Output of a DFT surrogate for real and hypothetical materials.

According to ML-r2SCAN + SOC, SnNaBrF₂ [P2₁/m] has a valence-band spin-splitting coefficient α of 0.0000 eV Å. According to ML-DFT-r2SCAN, FeMg₂B₃F₁₆ [P1] has a predicted volume deformation potential of the minimum direct band gap of -0.43 eV. At the ML-DFT-r2SCAN level, BaAs₈Zn₄ [I4/mmm] shows an elastic modulus of 74 GPa. At the ML-r2SCAN+U level, TiVO₅H [Pnma] shows a mdh* of 5.5 m0.